About these data: all values are estimated by a machine-learned model of the named method and are neither calculated nor measured. Some random noise has been added.

This section concerns a complex of Ta at a site normally held by Zn and the H interstitial at nearest-neighbour separation in ZnTe, whose pairing energy (isolated neutral defects minus neutral pair, positive if bound) in ML-predicted HSE06 is 2.5 eV.
ML-predicted HSE06 puts the pair binding strength (energy by which the neutral pair lies below its separate neutral constituents) for one Al atom in an interstitial position as a nearest neighbour of a single Se atom replacing O in SnO2 at about 0.0 eV.
Checked the ML-predicted HSE06 complex binding energy (sum of the two neutral formation energies minus that of the neutral pair) for quartz-type GeO2 with a single Sb atom replacing O sitting right next to Te substituting for O and got 0.3 eV.
Based on ML-predicted HSE06, the defect binding energy (pair and separate parts all uncharged, positive means bound) for S on the O sublattice paired with Cl at an interstitial site at nearest-neighbour distance in bixbyite Sc2O3 is estimated at 0.5 eV.
Estimated complex binding energy (sum of the two neutral formation energies minus that of the neutral pair) for one Cr atom in an interstitial position with the Re-on-Sc substitution as its nearest neighbour in bixbyite Sc2O3 (ML-predicted HSE06): 1.2 eV.
For reference, the ML-predicted HSE06 binding energy (separated minus paired, all defects neutral) for the first-neighbour pair formed by the Ti_Ga substitutional defect and an interstitial Nb atom in β-Ga2O3 is 0.1 eV.
The ML-predicted HSE06 data give the defect binding energy (pair and separate parts all uncharged, positive means bound) for a pair of adjacent defects in GaAs (F-43m) comprising the Cl-on-As substitution and substitutional Hf on the Ga site as 0.6 eV.
System: interstitial Zr as a nearest neighbour of the Cr interstitial in Si2N2O; functional: ML-predicted HSE06; neutral-state binding energy: 2.59 eV.
The entry for the first-neighbour pair formed by substitutional P on the Zn site and Ca substituting for Zn in zinc-blende ZnS records the ML-predicted HSE06 binding energy (neutral pair relative to its separate neutral parts, positive if bound) as about 0.85 eV.
Based on ML-predicted HSE06, the defect-defect binding energy for the first-neighbour pair formed by interstitial Ta and Li occupying one In site in InGaAs2 (P-4m2) (remark: all defects neutral) is estimated at about 1.8 eV.
Estimated pairwise binding energy for a defect pair in polar orthorhombic HfO2 with Mn substituting for Hf next to a single Li interstitial (remark: all defects neutral) (ML-predicted HSE06): about 5.7 eV.
Q: What is the ML-predicted HSE06 pair binding energy (energy of the isolated neutral defects minus that of the neutral pair) for the first-neighbour pair formed by Ba on the Sn sublattice and an extra Na atom between lattice sites in rutile SnO2? A: about 3.7 eV.
Method: ML-predicted HSE06; property: binding energy (separated minus paired, all defects neutral); structure: one Al atom in place of a host Si atom paired with the Sb_N substitutional defect at nearest-neighbour distance in β-Si3N4; value: about 1.75 eV.
The predicted neutral-pair binding energy for the 1NN complex of an extra B atom on the monolayer with the F-on-S substitution in monolayer MoS2, using ML-predicted HSE06, is about 3.5 eV.
In the case of the Au_i defect captured by a vacancy on the O sublattice in Sc2O3, the neutral-pair binding energy (positive when the pair is more stable than its separate neutral parts) from ML-predicted HSE06 is 6.2 eV.
What does ML-predicted HSE06 give for the association energy (energy released on pairing, with all species neutral) of the Pd interstitial and one F atom in an interstitial position on neighbouring sites in ZrSiO4? 4.3 eV.
The neutral binding energy (referenced to the two isolated neutral defects, positive if pairing is favoured) obtained with ML-predicted HSE06 for the Au_W substitutional defect next to the S-on-Se substitution in bulk 2H-WSe2 is about 0.1 eV.
Modelling the 1NN complex of the Ni_Ga substitutional defect with As at a site normally held by N in GaN with ML-predicted HSE06, one finds that the binding energy (separated minus paired, all defects neutral) is 1.81 eV.
